Q: What does ML-r2SCAN give for Sc8GeP3Se4 [C2221]?
A: The resistivity–mean free path product along the best axis is 18 ×10⁻¹⁶ Ω m².

Q: What does ML-r2SCAN give for Y6Ru3Te [P21/m]?
A: The resistivity–mean free path product along the best axis is 35 ×10⁻¹⁶ Ω m².

Q: What does ML-r2SCAN give for SrAu2ZnSi2 [P-3m1]?
A: The resistivity–mean free path product along the best axis is 12 ×10⁻¹⁶ Ω m².

Task: estimate the ML-r2SCAN result for LaNiGdSi2 [I-4m2].
Answer: resistivity–mean free path product along the best axis 22 ×10⁻¹⁶ Ω m²

Task: estimate the ML-r2SCAN result for Pr7ScIn8Pd8 [Cm].
Answer: resistivity–mean free path product along the best axis 15 ×10⁻¹⁶ Ω m²

Task: estimate the ML-r2SCAN result for ScPt9Ir2 [P4/mmm].
Answer: resistivity–mean free path product along the best axis 8 ×10⁻¹⁶ Ω m²

Task: estimate the ML-r2SCAN result for TiFeIr4Zn2 [P4/mmm].
Answer: resistivity–mean free path product along the best axis 23 ×10⁻¹⁶ Ω m²

Q: What does ML-r2SCAN give for Sc2Co2Si [Immm]?
A: The resistivity–mean free path product along the best axis is 10 ×10⁻¹⁶ Ω m².

Q: What does ML-r2SCAN give for Pt5Cu2Ga [I4/mmm]?
A: The resistivity–mean free path product along the best axis is 13 ×10⁻¹⁶ Ω m².

Q: What does ML-r2SCAN give for K3SrCa4 [Pmn21]?
A: The resistivity–mean free path product along the best axis is 31 ×10⁻¹⁶ Ω m².

Q: What does ML-r2SCAN give for Al2W4Mo3 [P-3m1]?
A: The resistivity–mean free path product along the best axis is 14 ×10⁻¹⁶ Ω m².

Task: estimate the ML-r2SCAN result for Ba6Zr3Ga3Pd3Rh5 [P42/nnm].
Answer: resistivity–mean free path product along the best axis 28 ×10⁻¹⁶ Ω m²

Task: estimate the ML-r2SCAN result for Am2Se2(CrSe4) [C2/c].
Answer: resistivity–mean free path product along the best axis 31 ×10⁻¹⁶ Ω m²

Q: What does ML-r2SCAN give for Sr2MgRh2 [Immm]?
A: The resistivity–mean free path product along the best axis is 16 ×10⁻¹⁶ Ω m².

Task: estimate the ML-r2SCAN result for LaMn2Ga5 [Immm].
Answer: resistivity–mean free path product along the best axis 20 ×10⁻¹⁶ Ω m²

Task: estimate the ML-r2SCAN result for TiVZn [P-3m1].
Answer: resistivity–mean free path product along the best axis 21 ×10⁻¹⁶ Ω m²